Estimates, from a fitted model

# ML-estimated energy of formation [eV/at.]; ML-estimated volume per atom [Å³/atom]
Rb2PuBr6, -1.9, 35.9
RbUN3, -0.9, 17.64
UAl2 (uranium dialuminide), -0.31, 19.94